Approximate values: calculated results with some random noise added.

In this work, the E(1+/0) - E_VBM for Hf replacing Y in cubic yttrium sesquioxide at the approximate HSE06 hybrid DFT level is 5.5 eV.
This section concerns C on Ga's site next to Si on Ga's site in wurtzite GaN (P63mc), whose E(2+/1+) - E_VBM in approximate HSE06 hybrid DFT is 2.20 eV.
For the E(1+/1-) - E_VBM of a F interstitial defect paired with an O interstitial defect in 4H-carborundum, approximate HSE06 hybrid DFT yields about 0.7 eV.
The approximate r2SCAN meta-GGA functional places the E(0/1-) - E_VBM for antisite Zn on the Ga sublattice in indium gallium zinc oxide (P2/m, an ordered alloy) at 0.04 eV.
In the approximate r2SCAN meta-GGA description of C replacing N paired with antisite N on the O sublattice in disilicon dinitride oxide (Cmc2_1), the E(2+/1+) - E_VBM is about -0.27 eV.
For In replacing Sn paired with Zn replacing Sn in rutile tin(IV) oxide (remark: the host may rearrange around In_Sn–Zn_Sn(0); the host may rearrange around In_Sn–Zn_Sn(-1)), we find the approximate r2SCAN meta-GGA E(0/1-) - E_VBM to be 0.98 eV.
Here the E(1+/0) - E_VBM for N replacing O paired with the O vacancy in hexagonal germanium(IV) oxide (remark: N_O–v_O(+1) has rearranged away from the named sites; N_O–v_O(0) has rearranged away from the named sites) is given by approximate PBE0 as 3.9 eV.
Within approximate r2SCAN meta-GGA, the E(1+/0) - E_VBM for Ga replacing Hf paired with Si replacing Hf in hafnium zirconate (Pc, an ordered alloy) (remark: the host may rearrange around Ga_Hf–Si_Hf(+1)) comes to 0.3 eV.
If approximate r2SCAN meta-GGA is used for N replacing O paired with N replacing O in beta-gallium sesquioxide, the resulting E(3+/2+) - E_VBM is 0.68 eV.
For the E(1-/3-) - E_VBM of Y replacing La paired with the La vacancy in hexagonal lanthanum sesquioxide (remark: the host may rearrange around Y_La–v_La(-1)), approximate r2SCAN meta-GGA yields 1.2 eV.
With the approximate HSE06 hybrid DFT functional, the E(1-/2-) - E_VBM for Ga on Zr's site next to a vacancy of O in monoclinic ZrO2 (P21/c) works out to 5.2 eV.
